GeMoO₈Y₂ (I-4) by ML-r2SCAN meta-GGA → max. energy harvesting FoM 37.4 GPa
GeLaO₆Ta (P312) by ML-r2SCAN meta-GGA → max. energy harvesting FoM 2.3 GPa
Ga₂S₂Se (I4₁md) by ML-r2SCAN+rVV10 and r2SCAN → max. energy harvesting FoM 0.3 GPa
Al3TaO7 (C2221) by ML-r2SCAN meta-GGA → max. energy harvesting FoM 1.7 GPa